Inset: K2Mo1.84W0.16Se2O11; ML-estimated static dielectric constant = 12.
In contrast, K2MoSO6 has an ML-estimated static dielectric constant of 7.4.
The room-temperature ML-estimated low-frequency dielectric constant of Sr3Ta2MgO9 is 24.